Learned estimates of DFT results for possibly hypothetical materials (not first-principles results)

ML-r2SCAN predicts that CeHf$_2$LiN$_4$ in Cmcm, no. 63 has a bulk modulus of 184 GPa.

ML-r2SCAN+rVV10 gives CaTi8S16 in P-3m1 a formation energy of -1.62 eV per atom.

ML-r2SCAN gives Po$_2$Sn$_3$Te$_2$ in R$\bar{3}$m, no. 166 a phonon-limited resistivity at 300 K of 80 μΩ cm.

ML-HSE06 with spin–orbit coupling gives In0.3125Ga0.6875As0.9375P0.0625/In0.0625Al0.9375P on InP(110) (remark: this method failed a lab check) a hole barrier from the first layer into the second of 0.66 eV.

ML-HSE06 predicts that Bi$_3$Cl$_4$LaO$_4$ in Amm2, no. 38 has a predicted band gap of 3.72 eV.

ML-r2SCAN+rVV10 predicts that AgCuPt$_2$ in R$\bar{3}$m, no. 166 has a shear modulus of 70 GPa.

ML-r2SCAN+rVV10 with HSE06 band edges gives CoSi$_2$(111)/1L-SnSe (remark: this method failed a lab check) an electron barrier of 1.02 eV.

ML-HSE06 predicts that the (100) face of In$_4$La$_{15}$Se$_2$Te$_{24}$Tl in P2$_1$, no. 4 (from the bulk band edges) has an ionization energy of 4.70 eV.

ML-HSE06 gives the point defect $\mathrm{As_{Se}}$ in Se$_2$Si in P2$_1$/c, no. 14 (remark: further charges may be stable) a transition level above valence band (+1/0) of 0.68 eV.

ML-r2SCAN predicts that MgAl8Zn2Te6Se2S3 in P1 has an electronic permittivity by r2SCAN of 6.31.

an ML model of the study of adsorption in HSE06+D4 (starting from r2SCAN's structures) predicts that the (20$\bar{1}$) face of AsMoNb$_{10}$S$_{15}$V in Pm, no. 6 has an adsorption energy of O by HSE06+D4 of -1.08 eV.

ML-r2SCAN predicts that the (111) face of AgNTeTh in P4/nmm, no. 129 has an ionization energy of 4.21 eV.

ML-r2SCAN predicts that GaSi$_3$Th$_2$ in Imm2, no. 44 has a formation energy of -0.66 eV per atom.

ML-HSE06 with spin-orbit coupling where it matters, averaged at 300 K, over all directions gives Ag$_5$Cu$_3$Fe$_2$Ga$_6$Se$_{16}$ in I$\bar{4}$, no. 82 a mean hole mass in HSE06 of 1.41 mₑ.

ML-r2SCAN+rVV10 predicts that I4/mcm CoSn2(101) on I-42d CuAlS2(110) (remark: this method failed a lab check) has a work of separation of 0.68 J/m².

ML-r2SCAN gives the (001) face of AsCo$_2$Ga$_2$Sr in P4/mmm, no. 123 an adsorption energy of NH3 by r2SCAN of -0.71 eV.

ML-r2SCAN gives C$_8$GeN$_8$Ti$_{10}$V$_4$ in R3m, no. 160 a mean linear thermal expansion at 300 K of 7.3 ppm/K.

ML-r2SCAN gives B$_3$NiSc in Cmcm, no. 63 a bulk modulus of 224 GPa.

ML-r2SCAN with HSE06 band edges gives the CuAl$_2$–GaN(000$\bar{1}$) interface (remark: this method failed a lab check) an electron barrier of 0.45 eV.

ML-r2SCAN+rVV10 with HSE06 band edges gives Sc(0001) in contact with In$_2$O$_3$(11$\bar{2}$0) (corundum type) an electron barrier of -0.62 eV.

ML-r2SCAN with HSE06's shift predicts that amorphous Si49Y22Al17B12 oxynitride with 5% N (remark: a learned potential made the glass; this method failed a lab check) has a predicted Tauc gap of 6.08 eV.

ML-r2SCAN+D3 predicts that amorphous Si14Sb7Se79 (remark: a learned potential made the glass) has a formation energy of -0.15 eV/atom.

ML-r2SCAN gives NOs$_6$V$_2$ in P$\bar{3}$m1, no. 164 a shear modulus of 220 GPa.

ML-r2SCAN gives CeW4O4 in P42/n a bulk modulus of 207 GPa.

ML-r2SCAN+rVV10 with HSE06 band edges gives Be(0001) in contact with TiO$_2$(101) (rutile type) an electron barrier of 0.42 eV.

ML-r2SCAN predicts that Lu$_2$MgO$_{10}$Pb$_5$ in R3c, no. 161 (remark: without LO-TO splitting) has a highest zone-center phonon of 623 cm⁻¹.

ML-r2SCAN+rVV10 with HSE06 band edges gives the TiSi$_2$(010) [Cmcm]/α-CaF$_2$(111) interface (remark: this method failed a lab check) an electron barrier of 2.22 eV.

ML-r2SCAN gives a-SiO$_2$/AlO_x/a-HfO$_2$ (10.9×10¹⁴ Al atoms/cm² in the interlayer) (remark: a learned potential made the glass; this method failed a lab check; the HfO2 is largely crystalline) a threshold shift of 0.200 V.

ML-r2SCAN gives non-crystalline Al$_{14.9}$Si$_{14.2}$Ta$_{7.3}$O$_{53.5}$N$_{10.2}$ (remark: a learned potential made the glass) a formation energy of -2.64 eV/atom.

ML-r2SCAN, quasi-harmonic to first order gives CuGaO$_8$RbSb$_2$ in P4mm, no. 99 a mean linear thermal expansion at 300 K by r2SCAN of 7.4 10⁻⁶/K.

ML-r2SCAN on a learned potential's paths predicts that platinum vacancy ($\mathrm{Va_{Pt}}$) diffusion in PtTa$_2$ in Fmmm, no. 69 (path: the easiest) has a migration barrier of 1.70 eV.

ML-r2SCAN+rVV10 gives the (42-1) surface of Hg2Be2ZnTe5 in C2 a surface energy of 0.40 J/m².